# A fitted model's guesses for possibly hypothetical materials

Compound & Space group & Method & D(E$_F$) [per eV per atom] \\
\hline
Nd$_2$CoTe$_4$ & P$\bar{6}$m2 & ML-r2SCAN & 0.197 \\